La(001) on Ti₂N(111)
functional: ML-r2SCAN+rVV10
spacing: 2.5 Å